Approximate values from a learned model.

monoclinic UPb₂Na₂S₆ in C2/m, #12 | ML-r2SCAN+rVV10 shifted to the HSE06 gap | refractive index at 589 nm: 2.9
tetragonal Mg₄GeP₄ in P4₂/nmc, #137 | ML-r2SCAN+rVV10 shifted to the HSE06 gap | refractive index at 589 nm: 3.4
As16H4F10P4 in P-1 | ML-r2SCAN+rVV10 shifted to the HSE06 gap | refractive index at 589 nm: 2.8
W3MoS14 in P3m1 | ML-r2SCAN+rVV10 shifted to the HSE06 gap | refractive index at 589 nm: 3.2
cubic Al₃Na₄Ge₃O₁₂ in P4̄3n, #218 | ML-r2SCAN shifted to the HSE06 gap | refractive index at 589 nm: 1.5
orthorhombic CaAl₃SiO₉B in Pnma, #62 | ML-r2SCAN shifted to the HSE06 gap | refractive index at 589 nm: 1.6
tetragonal Ga₂CdSiP₄ in I4̄2m, #121 | ML-r2SCAN+rVV10 shifted to the HSE06 gap | refractive index at 589 nm: 3.4
Ba2Co3Mo3C8O24 in Pc | ML-r2SCAN+U shifted to the HSE06 gap | refractive index at 589 nm: 1.9